Compound & Space group & System & Functional & Remark & Result \\
\hline
orthorhombic Al2 Pt1 Sc1 & Cmcm & pair of Al_Pt and Pt_Al antisite defects, charge: 0 & ML-r²SCAN & - & E$_{f}$ (close antisite pair) 1.89 eV \\
cubic Mg1 N1 Nd3(211) & Pm$\bar{3}$m & - & ML-r²SCAN & - & surface energy σ 1.03 J m⁻² \\
tetragonal C1 Cu1 Lu1(110) & P4/mmm & - & ML-r²SCAN & - & WF 3.42 eV \\
Fm-3m AgBr(100) on R-3c Al2O3(01-12) & - & - & ML-r2SCAN+rVV10 with HSE06 band edges & - & valence band offset E$_{v}$(AgBr) − E$_{v}$(Al$_{2}$O$_{3}$) 2.05 eV \\
cubic ZrO$_{2}$(110) with an Ir$_{2}$Si(010) overlayer & - & - & ML-r2SCAN+rVV10 with HSE06 band edges & this method failed a lab check & n-SBH 1.52 eV \\
orthorhombic Li1 Mn1 S4 Sn1(100) & Imma & - & ML-r2SCAN+rVV10 & - & ionization energy 5.82 eV \\
CeO$_{2}$(110) with a ScPt$_{3}$(100) overlayer & - & - & ML-r2SCAN+rVV10 with HSE06 band edges & this method failed a lab check & n-SBH 0.70 eV \\
amorphous Al56Sb40La4 oxide & - & - & ML-r²SCAN & a learned potential made the glass & estimated electronic band gap taking tail states into account 3.04 eV \\
Al$_{0.0625}$Ga$_{0.9375}$As$_{0.875}$P$_{0.125}$–Ga$_{0.875}$Al$_{0.125}$As heterointerface grown on AlP(001) & - & - & ML-HSE06 + spin-orbit coupling & this method failed a lab check & valence band offset E$_{v}$(Al$_{0.0625}$Ga$_{0.9375}$As$_{0.875}$P$_{0.125}$) − E$_{v}$(Al$_{0.125}$Ga$_{0.875}$As) -0.03 eV \\
cubic Er1 Ru31 & Fm$\bar{3}$m & - & ML-r²SCAN & - & bulk modulus B 314 GPa \\
monoclinic Ba1 K2 S4 Zn2(010) & C2/m & - & ML-r²SCAN & - & ionization energy 4.50 eV \\
Sr2Li5Tb3ZrSe11 & P21/c & - & ML-r²SCAN & - & m$_{h}$ 0.71 mₑ \\